Estimates, from a fitted model

Columns: ML-estimated volume per atom V₀ [Å³ per atom]; ML-estimated Debye temperature θ_D [kelvin]
CsBC4ClF9 is 15.71, 170
Eu3Ni2 is 27.5, 160
GaCu2 is 12.87, 340
As2Co3O8 is 11.90, 410
Cs2YSeCl9 is 31.4, 150
Cu2H2S2O7 (space group P2_1/c, No. 14) is 11.24, 340
Ca4Mn3O7(BO3) is 11.59, 490
TlTa3VCl11 is 23.2, 190